Surrogate-model predictions

| Formula | Space group | Case | Method | Remark | Result |
|---|---|---|---|---|---|
| m-HfO2 | - | Zr–Ni defect pair (Zr(Hf)–Ni(i)) | ML-estimated HSE06 | shallow levels aren't counted | E(+2/+3) - E_VBM 1.02 eV |
| cubic Y2O3 | - | Ag–C defect pair (Ag(Y)–C(i)) | ML-estimated HSE06 | shallow levels aren't counted | E(-2/-1) - E_VBM 3.63 eV |
| 2H-WSe2 | P63/mmc | Sn on W's site next to Ti on W's site | ML-predicted HSE06 | shallow levels aren't counted | E(-1/0) - E_VBM 0.18 eV |
| zircon-type ZrSiO4 | - | Lu–Mn defect pair (Lu(Si)–Mn(i)) | surrogate HSE06 | shallow levels aren't counted | E(+2/+3) - E_VBM 1.46 eV |
| α-quartz SiO2 | P3221 | Se on O's site next to interstitial Cu | surrogate HSE06 | shallow levels aren't counted | E(+1/+2) - E_VBM 1.22 eV |
| 4H-SiC | P63mc, hexagonal | Bi–O defect pair (Bi(Si)–O(C)) | estimated HSE06 | shallow levels aren't counted | E(0/+1) - E_VBM 2.58 eV |
| anatase TiO2 | I41/amd, tetragonal | Y–Cr defect pair (Y(Ti)–Cr(i)) | ML-HSE06 | shallow levels aren't counted | E(+2/+3) - E_VBM 1.59 eV |
| HfZrO4 | Pc | C on O's site next to Na on Hf's site, an ordered alloy | estimated HSE06 | shallow levels aren't counted | E(-5/-3) - E_VBM 4.02 eV |
| diamond cubic Si | - | Li–Mn defect pair (Li(i)–Mn(i)) | surrogate HSE06 | shallow levels aren't counted | E(+1/+2) - E_VBM 0.62 eV |
| θ-Al2O3 | C2/m, monoclinic | Na–Si defect pair (Na(Al)–Si(Al)) | ML-HSE06 | shallow levels aren't counted | E(+1/+2) - E_VBM 0.06 eV |
| CuAu-I ordered InGaAs2 | P-4m2 | Zn on In's site next to interstitial F, an ordered alloy | ML-predicted HSE06 | shallow levels aren't counted | E(-2/0) - E_VBM 0.55 eV |
| molybdenite (MoS2) | P63/mmc, hexagonal | Lu–Mn defect pair (Lu(Mo)–Mn(i)) | ML-HSE06 | shallow levels aren't counted | E(0/+1) - E_VBM 1.2 eV |
| monoclinic ZrO2 | P21/c | B on Zr's site next to Ti on Zr's site | ML-HSE06 | shallow levels aren't counted | E(-3/-2) - E_VBM 5.06 eV |
| zinc blende ZnSe | F-43m, cubic | Cu–In defect pair (Cu(Zn)–In(Zn)) | ML-estimated HSE06 | shallow levels aren't counted | E(0/+1) - E_VBM 0.24 eV |
| tetragonal Hf1 O4 Si1 | I41/amd, tetragonal | Te–vacancy defect pair (Te(O)–V(Hf)) | ML-predicted HSE06 | shallow levels aren't counted | E(0/+2) - E_VBM 1.97 eV |
| bixbyite In2O3 | Ia-3, cubic | Sr–Li defect pair (Sr(In)–Li(i)) | ML-HSE06 | shallow levels aren't counted | E(0/+1) - E_VBM 0.35 eV |
| beta-Si3N4 | P63/m, hexagonal | Se–Be defect pair (Se(N)–Be(i)) | ML-HSE06 | shallow levels aren't counted | E(+1/+3) - E_VBM 2.43 eV |
| B3 AlAs | - | interstitial H adjacent to interstitial vanadium | ML-HSE06 | shallow levels aren't counted | E(+1/+2) - E_VBM 0.06 eV |
| wurtzite BeO | P63mc | La on Be's site next to Na on Be's site | surrogate HSE06 | shallow levels aren't counted | E(0/+1) - E_VBM 1.11 eV |
| C | Fd-3m | vanadium (V, which isn't a vacancy) on C's site next to interstitial Cr | surrogate HSE06 | shallow levels aren't counted | E(-1/0) - E_VBM 4.61 eV |
| zinc blende GaAs | - | Sn–Ti defect pair (Sn(Ga)–Ti(Ga)) | surrogate HSE06 | shallow levels aren't counted | E(+1/+2) - E_VBM 0.41 eV |
| rhombohedral LaAlO3 | - | La–Sn defect pair (La(O)–Sn(Al)) | ML-HSE06 | shallow levels aren't counted | E(+2/+4) - E_VBM 2.97 eV |
| monoclinic Ga2O3 | - | Mo–Mo defect pair (Mo(Ga)–Mo(Ga)) | estimated HSE06 | shallow levels aren't counted | E(0/+1) - E_VBM 3.07 eV |
| zinc-blende InP | F-43m | Ca on In's site next to Ga on P's site | ML-predicted HSE06 | shallow levels aren't counted | E(+1/+3) - E_VBM 0.36 eV |